crystal & space group & system & method & remark & ionization potential (IP) [eV] \\
\hline
chromium(VI) sulfide & P-1 & (001)-oriented surface, from the bulk band edges & ML-DFT-HSE06 & - & 5.75 \\
Cu1 F4 Sr1 & Cmc2$_1$ & (110)-oriented surface, from the bulk band edges & ML-DFT-HSE06 & - & 7.24 \\
Ca1 H4 O8 P1 S1 & P2$_1$ & (001)-oriented surface, from the bulk band edges & ML-DFT-HSE06 & - & 8.88 \\
Ni2 O14 Pt1 Te2 Zn4 & P2$_1$2$_1$2$_1$ & (001)-oriented surface, from the bulk band edges & ML-DFT-r2SCAN & - & 6.76 \\
In1 Ir2 Sb1 Ta2 & C2/m & (511)-oriented surface, from the bulk band edges & ML-DFT-HSE06 & - & 4.81 \\
F6 Na3 Pu1 & P2$_1$/c & (10-1)-oriented surface, from the bulk band edges & ML-r²SCAN+U & - & 4.39 \\
AsSeS3 & P21/c & (111) surface, from the bulk band edges & ML-DFT-HSE06 & - & 5.91 \\
praseodymium pyrosilicate & P2$_1$/m & (011)-oriented surface, from the bulk band edges & ML-DFT-HSE06 & 4f levels left out & 6.24 \\
Ca1 F8 Y2 & P4/mmm & (100)-oriented surface, from the bulk band edges & ML-DFT-r2SCAN & - & 9.32 \\
Ca2Y2HfSi3O13 & P-1 & (12-1) surface, from the bulk band edges & ML-DFT-r2SCAN & - & 7.28 \\
F15 Fe2 Rh3 & R-3c & (10-10)-oriented surface, from the bulk band edges & ML-DFT-HSE06 & - & 9.48 \\
silver chromium thiophosphate & P2$_1$/c & (001)-oriented surface, from the bulk band edges & ML-DFT-HSE06 & - & 6.64 \\